Calculated results with some random noise added

alpha-aluminum oxide, Si_Al–Si_Al pair; approximate HSE; E(2-/2+) - E_VBM 6.61 eV
polar orthorhombic hafnia (Pca21), H_i–Zr_Hf pair; approximate HSE; E_bind for (Zr_Hf–H_i) (q = +1) formed from Zr_Hf (q = 0) + H_i (q = +1) (isolated defects minus complex) -0.31 eV
SiC (F-43m), Co migration by the interstitial mechanism, 3C, charge +1, unpaired electrons: 2; approximate r²SCAN; 3D migration energy barrier Em 1.78 eV
wurtzite GaN (P63mc), B on Ga's site next to interstitial Li; approximate HSE; E_bind for (B_Ga–Li_i) (q = +1) formed from B_Ga (q = 0) + Li_i (q = +1) (isolated defects minus complex) 0.17 eV
β-Ga2O3 (C2/m), Mg on Ga's site next to Zn on Ga's site; approximate HSE; E_bind for Fermi energy at the conduction band edge (isolated defects minus complex) -0.84 eV